# Machine-learning estimates for possibly hypothetical materials

Lu4Sn3O12 (P1) by ML-hybrid DFT (HSE06) => electronic contribution to the dielectric constant 3.86
CsPO2N2H4 (P43212) by ML-DFT (r2SCAN) => clamped-ion permittivity ε∞ computed with the r2SCAN functional 2.52
NiSnOS (P-1) by ML-DFT (r2SCAN) => electronic contribution to the dielectric constant 10.7
Nb3SI7 (P3m1) by ML-r2SCAN and r2SCAN+rVV10 => electronic contribution to the dielectric constant 8.01